# Predictions of a model fitted to DFT for materials that may not exist (not first-principles results)

formula & symmetry & theory & remark & highest Γ-point phonon frequency [cm-1] \\
\hline
monoclinic Ca3ScAlSb4 & C2, No. 5 & ML-r2SCAN & without LO-TO splitting & 308 \\